These calculated values have been blurred a little, so none is exact

C, Cr on interstitial sites in the 0 charge state, diamond-cubic
functional: approximate r2SCAN
remark: At the highest saddle the closed shell isn't the lowest electronic state
migration barrier (in all three dimensions): 3.67 eV